# Approximate values from a learned model for materials that may not exist

| compound | functional | remark | estimated energy gap including band tails [eV] |
|---|---|---|---|
| amorphous Ta73Si27 oxide | ML-DFT-HSE06 | a learned potential made the glass | 4.8 |